Estimates for ideal, clean interfaces

With ML-predicted r²SCAN+rVV10, we obtain for Sc(0001) on Pd-ended PdCoO2(0001) (delafossite structure) (remark: this method has passed no lab check, and failed one on pairs that react) an ideal work of separation (W_sep) of 5.83 J/m2.
Calculations on tetragonal thorium oxytelluride (001) grown on tetragonal BaCu2O2(001) with ML-predicted r²SCAN+rVV10 yield a separation work of 0.69 J/m2.
With ML-predicted r²SCAN+rVV10, we obtain for orthorhombic Pd3B(010) grown on rhombohedral rhodium trifluoride (01-12) (remark: this method failed a lab check: work of separation) a separation work of 1.79 J/m2.
With ML-predicted r²SCAN+rVV10, we obtain for P4/mmm MnGa(001) on F-43m GaN(100) (remark: this method failed a lab check: work of separation) a separation work of 4.19 J/m2.
Calculations on tetragonal iron palladium (001) grown on perovskite NdRhO3(100) with ML-predicted r²SCAN+rVV10 (remark: this method failed a lab check: work of separation) yield a separation work of 3.8 J/m2.
With ML-predicted r²SCAN+rVV10, we obtain for B2 YAg(110) grown on hexagonal neodymium(0001) a separation work of 1.83 J/m2.
Calculations on Fm-3m La(111) on F-43m CdTe(110) with ML-predicted r²SCAN+rVV10 (remark: this method failed a lab check: work of separation) yield a separation work of 1.68 J/m2.
With ML-predicted r²SCAN+rVV10, we obtain for fcc rhodium(111) grown on tetragonal barium peroxide (001) (remark: this method failed a lab check: work of separation) a separation work of 0.95 J/m2.
With ML-predicted r²SCAN+rVV10, we obtain for TiSi2-type RuAl2(001) grown on cubic rubidium sulfide (111) a separation work of 0.37 J/m2.
With ML-predicted r²SCAN+rVV10, we obtain for Fd-3m LaPt2(110) on Im-3m Nb(110) a separation work of 3.61 J/m2.
With ML-predicted r²SCAN+rVV10, we obtain for P3121 Te(10-10) on Cmcm Al2TiO5(010) a separation work of 0.31 J/m2.
With ML-predicted r²SCAN+rVV10, we obtain for Td-WTe2(001) grown on rock-salt mercury polonide (100) a separation work of 0.33 J/m2.
Calculations on Fd-3m LuIr2(100) on P63mc BeO(10-10) with ML-predicted r²SCAN+rVV10 (remark: this method failed a lab check: work of separation) yield a separation work of 1.24 J/m2.
With ML-predicted r²SCAN+rVV10, we obtain for orthorhombic ditungsten carbide (111) grown on cubic Mo3Ge(100) a separation work of 4.81 J/m2.
With ML-predicted r²SCAN+rVV10, we obtain for Pnma ZrGe(001) on F-43m ZnTe(110) (remark: this method failed a lab check: work of separation) a separation work of 0.77 J/m2.
With ML-predicted r²SCAN+rVV10, we obtain for monoclinic ScAl3N4(010) [wurtzite (11-20)] grown on monoclinic tantalum pentoxide (100) a separation work of 2.68 J/m2.
With ML-predicted r²SCAN+rVV10, we obtain for orthorhombic YGe3(010) grown on double perovskite tricalcium tungstate (10-1) (remark: this method failed a lab check: work of separation) a separation work of 1.75 J/m2.
With ML-predicted r²SCAN+rVV10, we obtain for Ni(111) on BaO(110) (rock salt structure) (remark: this method failed a lab check: a work of adhesion's change between two substrates) an ideal work of separation (W_sep) of 1.28 J/m2.
With ML-predicted r²SCAN+rVV10, we obtain for monoclinic tantalum ditelluride (20-1) grown on L12 CuAu3(111) a separation work of 0.92 J/m2.
Calculations on cubic scandium antimonide (100) grown on tetragonal barium trisulfide (100) with ML-predicted r²SCAN+rVV10 (remark: this method failed a lab check: work of separation) yield a separation work of 0.7 J/m2.
Calculations on I4/mcm Zr2Ni(101) on Fm-3m HoS(100) with ML-predicted r²SCAN+rVV10 yield a separation work of 1.92 J/m2.
Calculations on bcc potassium(111) grown on cubic zinc sulfide (111)A with ML-predicted r²SCAN+rVV10 (remark: this method failed a lab check: work of separation) yield a separation work of 0.88 J/m2.
With ML-predicted r²SCAN+rVV10, we obtain for Fm-3m Mg2Sn(111) on Fm-3m ZrO2(111) a separation work of 0.82 J/m2.
Calculations on trigonal GST(0001) grown on CsCl-type thallium chloride (100) with ML-predicted r²SCAN+rVV10 yield a separation work of 0.22 J/m2.
Calculations on Pm-3m NiAl(111) on P4132 Nb3Al2C(110) with ML-predicted r²SCAN+rVV10 yield a separation work of 4 J/m2.
With ML-predicted r²SCAN+rVV10, we obtain for tetragonal tantalum phosphide (101) grown on rock-salt magnesium oxide (100) (remark: this method failed a lab check: work of separation) a separation work of 0.57 J/m2.
Calculations on Pa-3 RuSe2(100) on I4/m Ba2CaWO6(110) with ML-predicted r²SCAN+rVV10 yield a separation work of 0.72 J/m2.
With ML-predicted r²SCAN+rVV10, we obtain for R-3m SrCN2(01-12) on Cmme Pb2OClF(010) a separation work of 0.39 J/m2.
Calculations on fcc palladium(110) grown on orthorhombic lanthanum scandate (100) with ML-predicted r²SCAN+rVV10 (remark: this method failed a lab check: work of separation) yield a separation work of 1.6 J/m2.
Calculations on Cmcm TiSi2(010) on Fm-3m Ir2P(110) with ML-predicted r²SCAN+rVV10 yield a separation work of 3.85 J/m2.
Calculations on γ′-Cu3Al(001) grown on monoclinic CuAl(10-1) with ML-predicted r²SCAN+rVV10 yield a separation work of 3.38 J/m2.
Calculations on P6/mmm YGa2(0001) on P6/mmm ZrB2(10-11) with ML-predicted r²SCAN+rVV10 yield a separation work of 2.57 J/m2.